Approximate values: calculated results with some random noise added.

Using approximate r²SCAN, we find that the transition level ε(2-/-) measured from the VBM for Zn_Ga–Zn_Ga in β-gallia is about 1.1 eV.
Our approximate r²SCAN estimate of the E(solute at interface) − E(solute in bulk GaAs) for substitutional Mg on the Al or Ga site at the Al0.5Ga0.5As/GaAs(001) heterointerface (1.56×10¹⁴ atoms/cm²) is -0.03 eV.
The band offset VBM(first layer) − VBM(second layer) for Ga0.875Al0.125As/GaAs, strained to GaAs (001), according to approximate HSE06 + SOC, is about -0.29 eV.
Based on approximate r²SCAN, the migration barrier in all three dimensions for platinum-vacancy-assisted migration of platinum-site zirconium in platinum is estimated at 1.43 eV.
